Within ML-HSE, Mo1 Te4 Zr1 in I4₁/amd is found to have an electronic dielectric constant of 15.9. Within ML-r²SCAN, amorphous hafnium magnesium boron oxide (Hf₀.₄₉Mg₀.₃B₀.₂₁O₁.₅₉₅) (remark: a learned potential made the glass) is found to have a static dielectric constant of 13.8. Ge1 Nb1 S4 in Amm2 was studied in ML-r2SCAN+rVV10, where its predicted energy band gap equals 0.00 eV. Zr5In2B8 in P-6m2 was studied in ML-r²SCAN, where its heat of formation equals -0.90 eV per atom. Within ML-HSE06 on a learned potential's paths, migration of the calcium interstitial in Ca3 O7 Ti2 in I4/mmm (ion charge: 2, path: the easiest) is found to have a migration energy of 0.87 eV. Within ML-r2SCAN+rVV10, Br5 Cs3 I15 K1 Sn8 in P-1 is found to have a bulk modulus of 13.6 GPa. Within ML-r2SCAN with HSE06's shift, amorphous Se-Ge-In (25 at.% Ge and 18 at.% In, balance Se) (remark: a learned potential made the glass; this method failed a lab check) is found to have a predicted Tauc gap of 1.11 eV. cubic TiC (100)/Si₂GeN₄ (100) [Aea2] was studied in ML-r2SCAN+rVV10 with HSE06 band edges (remark: this method failed a lab check), where its Schottky barrier Φ_n equals 3.27 eV. V3Ge on Si(110) was studied in ML-r2SCAN with HSE06 band edges (remark: this method failed a lab check), where its Schottky barrier Φ_n equals 0.41 eV. Within ML-r2SCAN with HSE06 band edges, the Pd_{Zn} defect in Zn₃O(SO₄)₂ (zinc oxysulphate) in P2₁/m (in the growth that favours it most) (remark: further charges may be stable) is found to have a formation energy with the Fermi level at midgap of 0.96 eV. The Sb_{Sn} defect in stannite-type copper zinc tin sulphide was studied in ML-HSE (remark: further charges may be stable), where its donor level (+/0) above E_v equals 0.58 eV. crystalline Mo₃Ni/a-Al₂O₃, with 4.5 O/nm² at the interface was studied in ML-r²SCAN (remark: a learned potential made the glass; this method failed a lab check), where its effective workfunction Φ_eff equals 4.60 eV.